## Pt₁₃Sn₁₆Al₃La₉ [P4mm]
ML-r2SCAN results
mean interband ε2 from 800 to 2500 nm: 28

## La2GeSi [Amm2]
ML-r2SCAN results
mean interband ε2 from 800 to 2500 nm: 21

## IrMg₃Si₃ [R3̄]
ML-r2SCAN results
mean interband ε2 from 800 to 2500 nm: 20

## ErFe9Sn3 [R32]
ML-r2SCAN results
mean interband ε2 from 800 to 2500 nm: 43

## CaNiCuSb2 [I-4m2]
ML-r2SCAN results
mean interband ε2 from 800 to 2500 nm: 22

## NbAuMg2 [P4/mmm]
ML-r2SCAN results
mean interband ε2 from 800 to 2500 nm: 31

## Bi₄SnCa₅ [I4/m]
ML-r²SCAN+rVV10 results
mean interband ε2 from 800 to 2500 nm: 14

## Ta6FeAu [Pm-3]
ML-r2SCAN results
mean interband ε2 from 800 to 2500 nm: 65

## PdY₃Ge₇ [Amm2]
ML-r2SCAN results
mean interband ε2 from 800 to 2500 nm: 48

## Ge₄In₃Rh [Pmmm]
ML-r2SCAN results
mean interband ε2 from 800 to 2500 nm: 49

## IrIn₂Zn₅Ca₅ [P6/m]
ML-r2SCAN results
mean interband ε2 from 800 to 2500 nm: 43

## V₂Zr₃ [P4/mbm]
ML-r2SCAN results
mean interband ε2 from 800 to 2500 nm: 50

## Pd₂Y₃Ge₃ [Cmcm]
ML-r2SCAN results
mean interband ε2 from 800 to 2500 nm: 26

## Y₃Co₃Ni₂B₃Rh₄ [P4̄m2]
ML-r2SCAN results
mean interband ε2 from 800 to 2500 nm: 41

## Ga₅Zn₂Sr [Immm]
ML-r2SCAN results
mean interband ε2 from 800 to 2500 nm: 61

## InNi₂As [Pbcm]
ML-r2SCAN results
mean interband ε2 from 800 to 2500 nm: 38